# A fitted model's guesses for real and hypothetical materials

crystal, symmetry, functional, remark, result
SrAu2In6, P4/mmm, ML-r2SCAN, -, plasma frequency 6.04 eV
amorphous 32.2La2O3–60.1SiO2–7.7Sc2O3 (mol%), -, ML-r2SCAN, a learned potential made the glass, static relative permittivity εr 14.9
CuSc2S4, "Fd-3m, No. 227", ML-r2SCAN+rVV10, -, bulk modulus B 86 GPa
CaHo8Hf9Zn9Os, "Immm, No. 71", ML-r2SCAN, -, formation enthalpy -0.23 eV/atom
YCuSeS, "Pnma, No. 62", ML-r2SCAN, -, mh* 0.89 m0
a-As20Se62S18, -, ML-HSE06, a learned potential made the glass, predicted E_gap (excl. tail states) 2.27 eV
TaIr on GaAs(110), -, ML-r2SCAN with HSE06 band edges, this method failed a lab check, electron Schottky barrier 0.50 eV
Pt (100)/cubic CdS (111)A interface, -, ML-r2SCAN+rVV10 with HSE06 band edges, this method failed a lab check, electron Schottky barrier 0.67 eV